formula, space group, case, theory, result
Y3Ir3Cu, Cmcm, (001) surface, "ML-BEEF-vdW, on RPBE's structures", energy of adsorption E_ad of oxygen at the BEEF-vdW level -1.77 eV
Ag5F, #164, (0001) slab, ML-r2SCAN, E_ad of H using r²SCAN -0.32 eV
NiGa2Mn2MgO10, #44, (110) slab, an ML model of the study of adsorption in HSE06+D4 (starting from r2SCAN's structures), E_ads of OH (HSE06+D4) 1.01 eV
Bi9BaSi4, #140, (001) slab, ML-RPBE, H adsorption energy (RPBE) 0.28 eV
TcDy2Si6, #21, (131) slab, "ML-BEEF-vdW, on RPBE's structures", energy of adsorption E_ad of hydrogen at the BEEF-vdW level -0.33 eV
Nb5PSe3, Cm, (010) surface, ML-RPBE, H adsorption energy (RPBE) -0.62 eV
PtLaN, #139, (100) slab, an ML model of the study of adsorption in HSE06+D4 (starting from r2SCAN's structures), adsorption energy ΔE_H calculated with HSE06+D4 -0.75 eV
Au2CaNa2, #136, (100) slab, ML-r2SCAN, E_ad of O using r²SCAN -1.29 eV
Cd9Zn4Ca, #121, (001) slab, ML-RPBE, H adsorption energy (RPBE) 0.23 eV
Sn3Ni12Sb, #123, (111) slab, "ML-BEEF-vdW, on RPBE's structures", energy of adsorption E_ad of hydrogen at the BEEF-vdW level -0.75 eV
manganese monoboride, #141, (112) slab, an ML model of the study of adsorption in HSE06 (starting from r2SCAN's structures), adsorption energy E_ads of H2O calculated with the HSE06 hybrid functional -0.56 eV
MgCoIr, Imma, (001) surface, ML-RPBE, H adsorption energy (RPBE) -0.50 eV
TcCuO4, #63, (112) slab, an ML model of the study of adsorption in HSE06+D4 (starting from r2SCAN's structures), E_ads of H2O (HSE06+D4) -0.53 eV
Ti3Cu4Sn2, P-62m, (0001) surface, an ML model of the study of adsorption in HSE06+D4 (starting from r2SCAN's structures), E_ads of OH (HSE06+D4) -2.05 eV
GaCuIrTi, #216, (100) slab, ML-RPBE, H adsorption energy (RPBE) -0.41 eV
InTi2Se4, P2/m, (001) surface, ML-RPBE, N adsorption energy (RPBE) 1.46 eV
RbBiSe2, R-3m, (10-14) surface, ML-RPBE, H adsorption energy (RPBE) 1.00 eV
ThNbSi, #62, (001) slab, ML-RPBE, H adsorption energy (RPBE) -0.79 eV
CaSrSi, #62, (001) slab, ML-r2SCAN, r²SCAN adsorption energy of OOH 1.57 eV
Ti8N5, #166, (01-12) slab, an ML model of the study of adsorption in HSE06 (starting from r2SCAN's structures), hydrogen adsorption energy calculated with the HSE06 hybrid functional -1.05 eV
SnPaSb, #139, (001) slab, ML-RPBE, H adsorption energy (RPBE) 0.28 eV
Cu4Mn3Si2P2, #71, (121) slab, ML-RPBE, H adsorption energy (RPBE) -0.25 eV
magnesium hafnate, #2, (011) slab, an ML model of the study of adsorption in HSE06+D4 (starting from r2SCAN's structures), E_ads of OH (HSE06+D4) 1.74 eV
VScN2, #162, (11-22) slab, "ML-BEEF-vdW, on RPBE's structures", energy of adsorption E_ad of hydrogen at the BEEF-vdW level -0.24 eV
SrRh2O4, I41, (120) surface, ML-RPBE, N adsorption energy (RPBE) 0.16 eV
Zr4TaC4, I4/m, (100) surface, ML-RPBE, N adsorption energy (RPBE) -2.54 eV
La7Se10, #2, (001) slab, ML-r2SCAN, E_ad of H using r²SCAN -0.22 eV
W14TaTi, #65, (001) slab, an ML model of the study of adsorption in HSE06 (starting from r2SCAN+rVV10's structures), hydrogen adsorption energy calculated with the HSE06 hybrid functional -1.05 eV
Mo3Al2C, P4132, (110) surface, ML-RPBE, N adsorption energy (RPBE) -1.00 eV
Co2La2Te, #194, (0001) slab, ML-r2SCAN, E_ad of F using r²SCAN -2.64 eV
Ag2CuLa3, #123, (100) slab, ML-r2SCAN, E_ad of F using r²SCAN -3.00 eV
Fe27Ni9Sn4, Cm, (100) surface, ML-r2SCAN, E_ad of S using r²SCAN -2.19 eV